# Surrogate-model predictions (not first-principles results)

ML-HSE06 predicts that triclinic Nb2V4O9 in #2 has an estimated band gap of 1.25 eV.